Estimates from a network trained on simulations (not first-principles results):

With ML-hybrid DFT (HSE06), we obtain for AlHgInS4 [I-4] a predicted bandgap energy of 2.66 eV.
With ML-hybrid DFT (HSE06), we obtain for Cl4F2Fr2Re [I4/mmm] a predicted bandgap energy of 3.32 eV.
With ML-hybrid DFT (HSE06), we obtain for Br4KMnRb [P2_1/m] a predicted bandgap energy of 4.76 eV.
Calculations on K2Co(SeO4)2·2H2O [P-1] with ML-hybrid DFT (HSE06) yield a predicted bandgap energy of 4.57 eV.
With ML-hybrid DFT (HSE06), we obtain for CaGdO5Ti [P2_1/c] a predicted bandgap energy of 4.28 eV.
Calculations on CCaN13Si8Y3 [P3] with ML-hybrid DFT (HSE06) yield a predicted bandgap energy of 4.33 eV.
Calculations on Al3BiTe6 [R3m] with ML-hybrid DFT (HSE06) yield a predicted bandgap energy of 1.18 eV.
Calculations on C2CsGdO6 [C2/c] with ML-hybrid DFT (HSE06) yield a predicted bandgap energy of 6.08 eV.
With ML-hybrid DFT (HSE06), we obtain for Na3LiZrGeO6 [P-1] a predicted bandgap energy of 5.54 eV.
With ML-hybrid DFT (HSE06), we obtain for F6HgNi2 [P4_2/mnm] a predicted bandgap energy of 3.95 eV.
With ML-hybrid DFT (HSE06), we obtain for NaRa3TeO6 [R-3c] a predicted bandgap energy of 0.25 eV.
With ML-hybrid DFT (HSE06), we obtain for AgCu7Se8Te4 [I4mm] a predicted bandgap energy of 0.00 eV.
Calculations on GaIn4P5 [R3m] with ML-hybrid DFT (HSE06) yield a predicted bandgap energy of 1.29 eV.
With ML-hybrid DFT (HSE06), we obtain for O16SnZr7 [P1] a predicted bandgap energy of 5.22 eV.
Calculations on Cs4NaO6Re [C2/m] with ML-hybrid DFT (HSE06) yield a predicted bandgap energy of 3.50 eV.
With ML-hybrid DFT (HSE06), we obtain for NaGe3N4 [Aea2] a predicted bandgap energy of 3.71 eV.
Calculations on AgCaSn2Zn6 [C2/c] with ML-hybrid DFT (HSE06) yield a predicted bandgap energy of 0.00 eV.
With ML-hybrid DFT (HSE06), we obtain for InO5TbZn2 [P-1] (remark: 4f levels left out) a predicted bandgap energy of 3.26 eV.
With ML-hybrid DFT (HSE06), we obtain for Br6Cs2Sn [P6_3/mcm] a predicted bandgap energy of 2.69 eV.
Calculations on Li2Ti3C6(C2) [C2/m] with ML-hybrid DFT (HSE06) yield a predicted bandgap energy of 0.00 eV.
With ML-GW (G0W0 from r2SCAN), we obtain for Br4H8Nd3O8Pr [P1] (remark: 4f levels left out) a predicted bandgap energy of 6.87 eV.
With ML-hybrid DFT (HSE06), we obtain for BeBr5KMg [C2/c] a predicted bandgap energy of 5.54 eV.
Calculations on C14H26MgO20S2 [P-1] with ML-hybrid DFT (HSE06) yield a predicted bandgap energy of 3.79 eV.
Calculations on Be2N2Ra [I4/mcm] with ML-hybrid DFT (HSE06) yield a predicted bandgap energy of 2.13 eV.
Calculations on BeGa2GeN4 [Pna2_1] with ML-hybrid DFT (HSE06) yield a predicted bandgap energy of 4.17 eV.
Calculations on Bi2O8SSi [I-4] with ML-HSE06+D3 yield a predicted bandgap energy of 4.38 eV.
Calculations on ClS4Zr2 [C2/m] with ML-hybrid DFT (HSE06) yield a predicted bandgap energy of 0.45 eV.
With ML-GW (G0W0 from HSE06), we obtain for Cu2InSiS4 [P21/m] a predicted bandgap energy of 1.55 eV.
With ML-evGW0, we obtain for CaIn2S4 [Fd-3m] a predicted bandgap energy of 3.31 eV.
With ML-hybrid DFT (HSE06), we obtain for CO6Ra2Th [P4/mmm] a predicted bandgap energy of 4.92 eV.
Calculations on C8H16Zn4O2Te [P-1] with ML-hybrid DFT (HSE06) yield a predicted bandgap energy of 4.32 eV.
Calculations on YGaO3 [I4/mmm] with ML-DD-r2SCANH with spin-orbit coupling yield a predicted bandgap energy of 5.70 eV.